Machine-learning estimates, not calculations

{"compound": "cerium (111)/tungsten trioxide (001) interface", "method": "surrogate r²SCAN+rVV10", "remark": "this method failed a lab check: a work of adhesion's change between two substrates", "W_sep [J m-2]": 3.08}
{"compound": "P63/mmc Zr3Al3C5(0001) on P63/mmc Ti2AlN(10-10)", "method": "surrogate r²SCAN+rVV10", "W_sep [J m-2]": 1.84}
{"compound": "ZnO2H2 (001) (P2_12_12_1)/boron suboxide (10-11) (R-3m) stack", "method": "surrogate r²SCAN+rVV10", "W_sep [J m-2]": 2.81}
{"compound": "iron (110)/titanium carbide (110) interface", "method": "surrogate r²SCAN+rVV10", "remark": "this method has passed no lab check, and failed one on pairs that react", "W_sep [J m-2]": 4.68}